Q: What does ML-r2SCAN+U+rVV10 and HSE06 give for monoclinic manganese vanadium bromide (MnVBr4) in P2/m?
A: The static dielectric constant κ is 5.80.

Q: What does ML-r2SCAN with HSE06's shift give for amorphous Si54Zr46 oxynitride with 53% N (remark: a learned potential made the glass; this method failed a lab check)?
A: The estimated Tauc gap is 3.53 eV.

Q: What does ML-r2SCAN+rVV10 give for tetragonal lanthanum tin antimonide (LaSn2Sb) in P4/mmm?
A: The estimated energy gap is 0.00 eV.

Task: estimate the ML-r2SCAN+rVV10 with HSE06 band edges result for the Li_Zn defect in tetragonal zinc tin selenide (Zn2SnSe4) in I-4 (remark: further charges may be stable).
Answer: transition level ε(0/−) measured from the VBM 0.15 eV